orthorhombic CaTiNi₂ (Amm2, orthorhombic) was studied in ML-r²SCAN, where its reflectance (633 nm) equals 53.9 %.
Within ML-r²SCAN, monoclinic Sn₂IrZn (P2₁/m, monoclinic) is found to have a reflectance (633 nm) of 55.3 %.
LaNiBi2 (P4/nmm) was studied in ML-r²SCAN, where its reflectance (633 nm) equals 47.5 %.
Within ML-r2SCAN+rVV10, CaSrTc (P3m1) is found to have a reflectance (633 nm) of 51.6 %.